Calculated results with some random noise added

At the approximate hybrid DFT (HSE06) level, the Co–C complex (Co<sub>i</sub>–C<sub>Si</sub>) in silicon-I shows an E<sub>b</sub> (positive means attraction) for Fermi level in the middle of the gap of 0 eV. At the approximate hybrid DFT (HSE06) level, the Y–Mg complex (Y<sub>Hf</sub>–Mg<sub>Hf</sub>) in HZO in Pc (ordered arrangement of the alloy atoms) (remark: Mg_Hf–Y_Hf can rearrange into a lower defect; the host may rearrange around Mg_Hf(0)) shows an E<sub>b</sub> (positive means attraction) for (Mg<sub>Hf</sub>-Y<sub>Hf</sub>)<sup>-</sup> from Mg<sub>Hf</sub><sup>0</sup> + Y<sub>Hf</sub><sup>-</sup> of 1 eV.